Calculated results with some random noise added

{"compound": "beta-Ga2O3", "space_group": "C2/m", "system": "Fe_Ga-S_O complex", "method": "approximate HSE06", "remark": "Fe_Ga–S_O(+6) may not be converged; the host may rearrange around Fe_Ga–S_O(+6); S_O(+4) may not be converged; the host may rearrange around S_O(+4)", "binding energy (attraction positive) for Fe_Ga(+1) + S_O(+4) + h⁺ → Fe_Ga–S_O(+6) [eV]": 0.43}
{"compound": "monoclinic HfO2", "system": "1NN complex of one N atom in place of a host O atom with Sn at a site normally held by Hf", "method": "approximate HSE06", "binding energy (positive if they attract) (N_O(+4) + Sn_Hf(0) → N_O–Sn_Hf(+4)) [eV]": -0.2}
{"compound": "crystalline InGaZnO4, with Ga and Zn ordered in rows", "system": "F_O-Hf_In pair", "method": "approximate HSE06", "binding energy (positive if they attract) (F_O(+1) + Hf_In(+1) → F_O–Hf_In(+2)) [eV]": -0.38}
{"compound": "α-Al2O3", "system": "complex of a Cl_O substitution and a Hf_Al substitution", "method": "approximate HSE06", "binding energy of the complex formed via Cl_O(+1) + Hf_Al(0) → Cl_O–Hf_Al(+1) [eV]": 0.33}
{"compound": "monoclinic ZrO2", "space_group": "P21/c", "system": "complex of a Nb_Zr substitution and interstitial O", "method": "approximate HSE06", "remark": "Nb_Zr–O_i(-3) is lower with its parts further apart; the host may rearrange around Nb_Zr–O_i(-3)", "binding energy of the -3 complex [eV]": -0.32}
{"compound": "diamond cubic Si", "space_group": "Fd-3m", "system": "Bi substituting for Si as a nearest neighbour of the Se-on-Si substitution", "method": "approximate HSE06", "pair binding energy (Bi_Si(0) + Se_Si(0) → Bi_Si–Se_Si(0)) [eV]": 0.66}
{"compound": "bulk hexagonal BN", "system": "B monovacancy paired with a single C atom replacing B at nearest-neighbour distance", "method": "approximate HSE06", "remark": "v_B(-3) may not be converged; v_B can rearrange into a lower defect", "Fermi-level-dependent binding energy at the conduction band's bottom [eV]": 1.46}
{"compound": "bixbyite In2O3", "system": "vacancy on the O sublattice paired with substitutional F on the O site at nearest-neighbour distance", "method": "approximate HSE06", "binding energy of the complex formed via F_O(+1) + v_O(+2) → F_O–v_O(+3) [eV]": -1.08}
{"compound": "HfZrO4", "space_group": "Pc", "system": "W occupying one Hf site in the first coordination shell of the Sr_Hf substitutional defect, an ordered alloy", "method": "approximate HSE06", "remark": "the host may rearrange around Sr_Hf–W_Hf(+2)", "association energy for Sr_Hf(0) + W_Hf(+2) → Sr_Hf–W_Hf(+2) [eV]": 0.86}
{"compound": "wurtzite GaN", "system": "first-neighbour pair formed by one C atom in place of a host N atom and Sn at a site normally held by Ga", "method": "approximate HSE06", "complex binding energy with E_F at mid-gap [eV]": 0.37}
{"compound": "zinc-blende InP", "system": "vacancy left by a missing In atom as a nearest neighbour of Be at a site normally held by In", "method": "approximate HSE06", "remark": "Be_In–v_In(0) can rearrange into a lower defect; the host may rearrange around Be_In–v_In(0); Be_In–v_In can rearrange into a lower defect; v_In(0) can rearrange into a lower defect; the host may rearrange around v_In(0); v_In can rearrange into a lower defect", "binding energy with pair and constituents neutral [eV]": 1.57}
{"compound": "hafnon (HfSiO4)", "system": "P on Si's site next to Si on Hf's site", "method": "approximate HSE06", "remark": "P_Si–Si_Hf(-5) can rearrange into a lower defect; P_Si–Si_Hf(-5) may not be converged; some electrons of P_Si(-3) may be the host's own", "complex binding energy, P_Si(-3) + Si_Hf(-2) → P_Si–Si_Hf(-5) [eV]": 1}
{"compound": "α-quartz SiO2", "system": "As substituting for Si adjacent to one O atom in an interstitial position", "method": "approximate HSE06", "binding energy (positive if they attract) (As_Si(+1) + O_i(-1) → As_Si–O_i(0)) [eV]": 1.68}
{"compound": "zinc-blende GaAs", "space_group": "F-43m", "system": "complex of O at an As site and Si in place of one As atom", "method": "approximate HSE06", "remark": "the host may rearrange around O_As–Si_As(-2); the host may rearrange around O_As(-1)", "fixed-charge binding energy (q = -2) [eV]": 0.29}
{"compound": "4H-SiC", "space_group": "P63mc", "system": "P on Si's site next to Sc on Si's site", "method": "approximate HSE06", "binding energy at E_F = mid-gap [eV]": 0.93}
{"compound": "hexagonal La2O3", "system": "N on O's site next to Zr on La's site", "method": "approximate HSE06", "remark": "the host may rearrange around N_O(+2)", "association energy for N_O(+2) + Zr_La(+1) → N_O–Zr_La(+3) [eV]": 0.72}